Q: What does ML-r²SCAN give for Ru4UB4 [I4_1/acd, no. 142]?
A: The estimated bandgap is 0.0 eV.

Task: estimate the ML-r²SCAN+rVV10 result for two-layer CrCuAs2Te6 (remark: this method failed a lab check).
Answer: work of separation 0.35 J m⁻²

Task: estimate the ML-r²SCAN result for a dilute Al dopant in 3C-metallic silver.
Answer: solution enthalpy referenced to the pure solute element -0.2 eV

Q: What does ML-r²SCAN with hybrid band edges give for a silicon channel with an amorphous Si0.7Zn0.3O1.7 dielectric (remark: a learned potential made the glass; this method failed a lab check)?
A: The conduction-band offset (Si0.7Zn0.3O1.7 minus Si) is 1.7 eV.

Q: What does ML-r²SCAN give for Y-doped Ag at 600 K?
A: The GB segregation free energy is -0.4 eV.

Task: estimate the ML-r²SCAN result for Yb9Co3Ni13Ir3 [R-3m].
Answer: estimated bandgap 0.0 eV

Q: What does ML-HSE06+SOC give for a MgSeTe (Te fraction 0.875)/Zn0.1875Mg0.8125Se0.125Te0.875 heterostructure, coherently strained to (001)-oriented CdTe (remark: this method failed a lab check)?
A: The conduction-band offset (Zn0.1875Mg0.8125Se0.125Te0.875 minus MgSe0.125Te0.875) is -0.2 eV.

Q: What does ML-r²SCAN give for amorphous Zn74Ga26 oxide (remark: a learned potential made the glass)?
A: The low-frequency dielectric constant is 12.

Q: What does ML-r²SCAN give for MgRh2Zn6 [P63mc]?
A: The estimated bandgap is 0.0 eV.

Q: What does ML-PBEsol give for Co36PSn23 [R3, no. 146]?
A: The G-modulus is 62 GPa.

Task: estimate the ML-r²SCAN result for amorphous Ge79Sr21 oxide (remark: a learned potential made the glass).
Answer: low-frequency dielectric constant 9

Task: estimate the ML-r²SCAN result for the (101) surface plane of Na2H2Te [C2/c, no. 15].
Answer: ionization potential 4.8 eV

Task: estimate the ML-HSE06 result for PaTl2NaS4 [P-1, no. 2].
Answer: estimated bandgap 2.2 eV

Q: What does ML-r²SCAN give for TbVO4 [I41/amd] (at 300 K)?
A: The phonon thermal conductivity of the isotopically pure crystal is 9 W/(m K).

Q: What does ML-r²SCAN give for amorphous 60.4TiO2·35.4ZrO2·4.2Nb2O5 (remark: a learned potential made the glass)?
A: The low-frequency dielectric constant is 28.

Q: What does ML-r²SCAN give for the (0001) surface of Ca2Hf7O16 [R-3] (from the bulk band edges)?
A: The ionization potential is 6.6 eV.

Task: estimate the ML-HSE06 result for TaHfAlO6 [Pna2_1, no. 33] (remark: without LO-TO splitting).
Answer: ω_max(Γ) 885 1/cm

Q: What does ML-r²SCAN+U give for V3Ni2BiNa2O12 [I4_1/acd, no. 142]?
A: The G-modulus is 53 GPa.

Q: What does ML-r²SCAN give for CrMoV2 [R-3m, no. 166]?
A: The Drude plasma frequency is 5.1 eV.

Task: estimate the ML-r²SCAN result for Cr4Sn3 [C2/m, no. 12].
Answer: Drude plasma frequency 2.2 eV

Task: estimate the ML-HSE06 result for a-Ge15Sb20Te58Se7 (remark: a learned potential made the glass).
Answer: estimated band gap (tail states excluded) 1.3 eV

Q: What does ML-r²SCAN+rVV10 with HSE06 band edges give for NiAl(110) on ScPO4(100) (zircon structure)?
A: The Φ_Bn is 2.0 eV.

Q: What does ML-r²SCAN+rVV10 give for a-In31Ga21Ge26Se22 (remark: a learned potential made the glass)?
A: The per-atom formation energy is -0.2 eV/atom.

Q: What does ML-r²SCAN+rVV10 give for amorphous 82.4TiO2·17.6Y2O3 (remark: a learned potential made the glass)?
A: The tensile modulus is 122 GPa.